Near room temperature, the ML-estimated Poissons ratio of cubic SbS (Fm-3m, #225) is 0.35.